To the reader: each result here is what a machine-learned model estimates the named functional would give, not a calculation or measurement. Some random noise has been added.

Within the ML-HSE06 approximation, the binding energy (drop in energy from two distant neutral defects to one neutral pair) for a single Co interstitial taken up by the O monovacancy in hafnon, HfSiO4 takes the value about 3.85 eV.
The ML-HSE06 prediction for the binding energy of the added interstitial of the Na interstitial bound to a cluster of one Al substituted next to a vacancy in Si (Fd-3m) (remark: all defects neutral) is about 1.57 eV.
Next is an extra Zn atom between lattice sites and an extra vanadium atom between lattice sites side by side in SnO2 (P42/mnm), where ML-HSE06 puts the neutral binding energy (referenced to the two isolated neutral defects, positive if pairing is favoured) at about -0.2 eV.
ML-HSE06 binding energy (drop in energy from two distant neutral defects to one neutral pair) for the 1NN complex of As substituting for F with an extra Cu atom between lattice sites in CaF2 (Fm-3m): 5.5 eV.
ML-r2SCAN+rVV10 work of separation after relaxation for the Pt(111)-on-ZnO(11-20) (wurtzite structure) interface carrying 10.3 atoms/nm² of H (remark: this method failed a lab check: a work of adhesion's change between two substrates): 1.88 J/m2.
Based on ML-HSE06, the defect-pair binding energy (all species neutral, positive for attraction) for the Sb-on-Ge substitution and a single Na interstitial side by side in SiGe (F-43m) is estimated at 0.5 eV.
ML-HSE06 puts the pair stabilization energy (energy saved by combining two neutral defects into a neutral complex) for a complex of the Ti-on-Cd substitution and an extra Zn atom between lattice sites at nearest-neighbour separation in CdTe (F-43m) at 1.2 eV.
For the pair dissociation energy (energy needed to split the neutral pair into isolated neutral defects) for a vacancy on the In sublattice and W occupying one In site side by side in In0.5Ga0.5As, with In and Ga in alternate (001) planes (the real alloy is mostly random), the ML-HSE06 value is 0.26 eV.
For reference, the ML-r2SCAN segregation energy (negative when the best interface site is more stable than a site inside the semiconductor) for the Se-on-Si substitution at the plane of contact between Mo3Ge and Si(111) (remark: an idealized interface) is -2.1 eV.
[ML-r2SCAN] The segregation energy (negative when the best interface site is more stable than a site inside the semiconductor) for C on a host lattice site at the boundary between Si(001) and a film of amorphous Ta0.7La0.3O2.2 (remark: an idealized interface; a learned potential made the glass) is -0.8 eV.
Method: ML-r2SCAN; property: energy of segregation (dopant at the optimal interface site minus dopant in the semiconductor); structure: Cl at an interstitial site at the boundary between SiGe(001) and a film of Bi (remark: an idealized interface); value: -3.13 eV.
